Machine-learning estimates, not calculations

Formula	Symmetry	System	Method	Remark	(+2/+3) triple donor level above the valence band [eV]
Hf1 O2	Pca21, no. 29	complex formed by an yttrium dopant on a hafnium site and a nitrogen interstitial (Y_{Hf}–N_{i})	ML-HSE06	shallow levels aren't counted	0.64